Learned estimates of DFT results for real and hypothetical materials.

| Compound | Symmetry | Functional | Second-order elastic constant C12 [GPa] |
|---|---|---|---|
| MnFr2P2S6 | C2/c | ML-r²SCAN+rVV10 | 19 |
| Y5Si3P | P6_3/mcm | ML-r²SCAN | 46 |
| Y8N3O3S | R-3m | ML-r²SCAN | 67 |
| RhMn3S6 | R3 | ML-r²SCAN | 67 |